- ZnBeInPN4 (Pc, No. 7), (010) surface: ML-r²SCAN ionization energy 5.22 eV
- SbAuSe3 (C2, No. 5), (100) surface: ML-r2SCAN+rVV10 ionization energy 5.50 eV
- thallium bismuth indium sulfide Tl2BiInS4 (R-3m, No. 166), (0001) surface: ML-r2SCAN+rVV10 ionization energy 4.49 eV
- rubidium sulfide Rb2S (Fm-3m, No. 225), (111) surface: ML-r2SCAN+rVV10 ionization energy 3.02 eV